Surrogate-model predictions

surrogate HSE06 gives one Cu atom in an interstitial position next to F occupying one Si site in 4H-SiC (space group P63mc) an association energy for F_Si(-1) + Cu_i(-1) → F_Si–Cu_i(-2) of 2.98 eV.